(10-10)-oriented hexagonal Zr6RhSn2 surface (No. 189)
functional: ML-r2SCAN meta-GGA
surface energy: 1.6 J/m^2

monoclinic Zr2VSe4 (No. 12)
functional: ML-r2SCAN+rVV10
unscreened plasma frequency: 2.1 eV